Estimated by a model fitted to DFT

fluorite CaF2, vacancy left by a missing Ca atom and Ag on the Ca sublattice on neighbouring sites by ML-HSE06 => stabilization energy of the pair in Ag_Ca(0) + v_Ca(-1) → Ag_Ca–v_Ca(-1) 0.85 eV
bulk 2H-MoS2, As on the Mo site next to S in place of one Mo atom by ML-HSE06 => binding energy with the Fermi level at mid-gap 0.29 eV
C-type Y2O3, Al on Y's site next to Ga on Y's site by ML-predicted HSE06 => defect-pair binding energy for Al_Y(-1) + Ga_Y(-2) → Al_Y–Ga_Y(-3) 0.15 eV
rock-salt MgO, C on the Mg sublattice paired with a single Sb atom replacing Mg at nearest-neighbour distance by ML-HSE06 => binding energy of the pair in charge state -3 2.58 eV
zinc-blende GaSb, nearest-neighbor pair of interstitial Mn and C in place of one Ga atom by surrogate HSE06 => binding energy for C_Ga(0) + Mn_i(0) → C_Ga–Mn_i(0) 1.12 eV
ceria (CeO2) (space group Fm-3m), Y-on-Ce substitution paired with the Mn_i defect at nearest-neighbour distance by ML-HSE06 => pair binding energy (Y_Ce(0) + Mn_i(+5) → Y_Ce–Mn_i(+5)) 1.12 eV
Si2N2O (space group Cmc21), nearest-neighbour configuration of the C_Si substitutional defect and one Be atom in place of a host Si atom by ML-estimated HSE06 => binding energy at E_F = mid-gap 0.34 eV
litharge-type SnO, Ti at a Sn site beside a Mo_Sn substitution by ML-HSE06 => binding energy of the +1 complex 0 eV